To the reader: each result here is what a machine-learned model estimates the named functional would give, not a calculation or measurement. Some random noise has been added.

With the estimated r2SCAN functional, the interfacial segregation energy (energy at the preferred interface site, taking the semiconductor interior as zero) for the Mn interstitial at the Ti3Cu4/SiGe(001) interface (remark: an idealized interface) works out to -2.53 eV.
In estimated r2SCAN+rVV10, the relaxed work of separation (cost per unit area of detaching the film, with the impurity on the more favourable face) associated with a layer of Au(001) on a substrate of ReB2(10-10) (rhenium diboride structure) with a sheet density of 4.6e14 Cl atoms per cm² sandwiched between them (remark: this method has passed no lab check, and failed one on pairs that react) is about 1.4 J/m2.
For the impurity-modified work of separation for a layer of Nb(110) on a substrate of LiF(110) (rock salt structure) with Cr at an areal density of 9.0 nm^-2 sandwiched between them (remark: this method failed a lab check: a work of adhesion's change between two substrates), the estimated r2SCAN+rVV10 value is 1.0 J/m2.
For an interface between Lu5Si3 and Si(001) containing an interstitial Ni atom (remark: an idealized interface), the segregation energy (dopant energy at the best interface site minus that inside the semiconductor) at the estimated r2SCAN level of theory is -1.7 eV.
With exchange and correlation described by estimated HSE06, the neutral-pair binding energy for one In atom in place of a host Si atom and an extra Sc atom between lattice sites side by side in SiGe (F-43m) is 1.64 eV.
Entry for a single In atom replacing N next to an interstitial Al atom in Si2N2O: estimated HSE06 pair binding energy (neutral charge states, negative if unbound) = 3.2 eV.
The relaxed separation work (lower of the values for leaving the impurity on the film or on the substrate) for the Ag(111)/Mo5Si3(101) (W5Si3 structure) boundary decorated with Zr at a coverage of 0.60 ML (remark: not checked against measurements), according to estimated r2SCAN, is about 2.23 J/m2.
